# Learned estimates of DFT results for materials that may not exist

formula, symmetry, case, theory, remark, result
CaAu2GeS4, No. 23, (010) facet, ML-r²SCAN+rVV10, -, E_vac − E_VBM 6.18 eV
K0.5Ag0.5NbO3/Sr0.5Pb0.5TiO3 on KTa0.25Nb0.75O3(001), -, -, an ML model of a dielectric-dependent hybrid + SOC, this method failed a lab check, valence-band edge of K0.5Ag0.5NbO3 above that of Sr0.5Pb0.5TiO3 -0.62 eV
non-crystalline As36Te64, -, -, an ML model of a learned potential, -, density 5.50 g cm⁻³
LaAl0.25Lu0.75O3/Ca0.5Pb0.5Zr0.5Sn0.5O3 heterojunction on a (001) KNbO3 substrate, -, -, an ML model of a dielectric-dependent hybrid + SOC, this method failed a lab check, conduction-band edge of Ca0.5Pb0.5Zr0.5Sn0.5O3 above that of LaAl0.25Lu0.75O3 -1.71 eV
MgAl2GeAs4, No. 111, (211) facet, ML-r2SCAN, -, surface energy σ 0.80 J/m^2
largely disordered IrTi deposited on a-Al2O3, -, -, ML-r2SCAN, a learned potential made the glass; this method failed a lab check, effective metal work function 4.13 eV
Cd2O(O2), No. 166, -, ML-HSE06, -, predicted band gap 0.71 eV
CoSnF7, No. 131, -, ML-r²SCAN+U+rVV10, -, E_form -2.38 eV per atom
Zn0.1875Cd0.8125Se/GaAs0.125Sb0.875 on InP(001), -, -, ML-HSE06 + SOC, this method failed a lab check, valence-band edge of Zn0.1875Cd0.8125Se above that of GaAs0.125Sb0.875 -1.50 eV
CaFeO4, I41/a, at 300 K, ML-r²SCAN+U, -, κ_lat without phonon-isotope scattering 3.11 W m⁻¹ K⁻¹
Ho2Co4Ni8P7, No. 174, "P vacancy migration, ion charge: 2, path: the easiest", ML-HSE06 on a learned potential's paths, -, migration energy 1.71 eV
Cs2CaCdP2, No. 115, Se on the P site, ML-DD-RSH-CAM, further charges may be stable, trap level E_t − E_v (1+/0) 2.00 eV
PbGeO3/SrSn0.5Ti0.5O3 heterojunction on a (001) AgNbO3 substrate, -, -, an ML model of a dielectric-dependent hybrid + SOC, this method failed a lab check, conduction-band edge of SrSn0.5Ti0.5O3 above that of PbGeO3 3.27 eV
Fe3Pt4, No. 71, (011) facet, ML-r2SCAN, -, surface energy σ 2.04 J/m^2
Ca5Ta2O10, No. 112, -, ML-r²SCANh, without LO-TO splitting, maximum zone-center phonon frequency (no LO-TO splitting) 857 cm^-1
La2ScCrSe6, No. 14, -, ML-r²SCAN and PBEsol+U, -, static dielectric constant 25.0